Estimated by a model fitted to DFT

Crystal & Functional & Remark & Work of separation [J/m²] \\
\hline
TiSe(10$\bar{1}$0) grown on YB$_{12}$(100) & surrogate r2SCAN+rVV10 & - & 1.75 \\
anatase-structured TiO$_2$(001)–Al(001) interface & surrogate r2SCAN+rVV10 & this method failed a lab check: a work of adhesion's change between two substrates & 1.17 \\
TaN(10$\bar{1}$0) [P$\bar{6}$m2] grown on Cu$_2$GeTe$_3$(010) & surrogate r2SCAN+rVV10 & - & 0.48 \\
YZn(100) grown on Sn(110) & surrogate r2SCAN+rVV10 & - & 2.48 \\
TaN(10$\bar{1}$0) [P$\bar{6}$m2] grown on ZrSi$_2$(021) & surrogate r2SCAN+rVV10 & - & 1.34 \\
Fm-3m Ca(111) on Fm-3m Co2MnAl(110) & surrogate r2SCAN+rVV10 & - & 2.22 \\
C2/m TaTe2(20-1) on Fm-3m CaF2(111) & surrogate r2SCAN+rVV10 & this method failed a lab check: work of separation & 0.27 \\
ZrSi$_2$(021) grown on PtCoO$_2$(0001) & surrogate r2SCAN+rVV10 & - & 5.87 \\